Machine-learning estimates, not calculations

According to ML-estimated DFT-HSE06, a magnesium atom occupying an aluminum lattice site complexed with an iron atom occupying an aluminum lattice site (Mg_Al–Fe_Al) in sapphire (aluminum(III) oxide) (remark: shallow levels aren't counted) has a transition level above valence band (+1/0) of 0.85 eV.